4H SiC(0001)A on cubic InP(110) by ML-r2SCAN+rVV10 with HSE06 band edges => valence offset (film less substrate) -0.6 eV
tetragonal TeO$_2$(110) on monoclinic LuTaO$_4$(010) by ML-r2SCAN+rVV10 with HSE06 band edges => valence offset (film less substrate) 1.5 eV
cubic ScPdSb(100) on tetragonal CuGaSe$_2$(110) by ML-r2SCAN+rVV10 with HSE06 band edges => valence offset (film less substrate) 0.9 eV
P21/c La2SiO5(100) on P63/mmc BaAgSb(0001) by ML-r2SCAN+rVV10 with HSE06 band edges => valence offset (film less substrate) -4.6 eV
orthorhombic PbZrO$_3$(100) on monoclinic InGa$_3$N$_4$(010) [wurtzite (11-20)] by ML-r2SCAN+rVV10 with HSE06 band edges => valence offset (film less substrate) 0.2 eV
cubic LiCl(100) on orthorhombic LaYO$_3$(110) by ML-r2SCAN+rVV10 with HSE06 band edges => valence offset (film less substrate) -1.3 eV
SnSe(010) [Cmcm] on orthorhombic BaZnF$_4$(010) by ML-r2SCAN+rVV10 with HSE06 band edges => valence offset (film less substrate) 4.8 eV
trigonal MgI$_2$(0001) on cubic CdS(111)A by ML-r2SCAN+rVV10 with HSE06 band edges => valence offset (film less substrate) -1.3 eV
β-ThCl$_4$(001) on wurtz-stannite Cu$_2$CdSiSe$_4$(010) by ML-r2SCAN+rVV10 with HSE06 band edges => valence offset (film less substrate) -2.5 eV
trigonal BaZnO$_2$(10$\bar{1}$0) on cubic AlSb(100) by ML-r2SCAN+rVV10 with HSE06 band edges => valence offset (film less substrate) -2.5 eV
cubic HfPdSn(100) on hexagonal BaAgP(10$\bar{1}$0) by ML-r2SCAN+rVV10 with HSE06 band edges => valence offset (film less substrate) -0.2 eV
rhombohedral CaCN$_2$(01$\bar{1}$2) on cubic Lu$_2$Ti$_2$O$_7$(100) by ML-r2SCAN+rVV10 with HSE06 band edges => valence offset (film less substrate) 1.4 eV